A fitted model's guesses for real and hypothetical materials (not first-principles results).

At the ML-HSE06+SOC level, GaSb/Al0.625Ga0.375As0.125Sb0.875 on AlP(001) shows a predicted band gap Eg of Al₀.₆₂₅Ga₀.₃₇₅As₀.₁₂₅Sb₀.₈₇₅ of 0.564 eV.